Estimates from a network trained on simulations for known or invented materials (not calculations).

ML-HSE06 predicts that TiFe2Ir8 [C2/m] has an estimated E_gap of 0.00 eV.
ML-r2SCAN gives neutral V_{Sc} in intermetallic Sc2Mg2Ca [I4/mmm, No. 139] (Sc-rich) an energy of formation of 1.46 eV.
ML-r2SCAN gives intermetallic LaPd2Sn [P63/mmc, No. 194] an estimated E_gap of 0.00 eV.
ML-r²SCAN+rVV10 with HSE06 band edges predicts that cubic zinc sulfide (110) deposited on lead telluride (100) has a ΔE_v (ZnS relative to PbTe) of -1.43 eV.
ML-r2SCAN predicts that Si0.47Li0.31P0.22O1.65 glass (remark: a learned potential made the glass) has a total dielectric constant (electronic + ionic) of 5.08.
ML-r²SCAN+rVV10 with HSE06 band edges gives Al(111) on LaAlO3(10−10) (rhombohedral perovskite structure) a barrier height Φ_Bn of 1.26 eV.
ML-r²SCAN+rVV10 gives (Si4N4S4Cl2)(PF6) [C2/c, No. 15] a conduction-band effective mass of 12.1 m_e.
ML-HSE06 predicts that Fr3Cs3Y2Sb4O16 [C2, No. 5] has an estimated E_gap of 4.18 eV.
ML-r²SCAN with HSE06 band edges predicts that WC on Si(111), with segregated Sb (remark: this method failed a lab check) has a barrier height Φ_Bn of 0.30 eV.
ML-r²SCAN+rVV10 predicts that PdCu3(111)/CaAgAs(10-10), coincidence cell 2 (remark: this method failed a lab check) has a separation work of 2.22 J m-2.
ML-r2SCAN predicts that the (001) surface of PuWN2 [Pnma] has a work function of 3.87 eV.
ML-r2SCAN gives neutral Vac_{Cr} in VCr5P3 (vanadium chromium phosphide) [P21/m, No. 11] (Cr-rich) an energy of formation of 0.67 eV.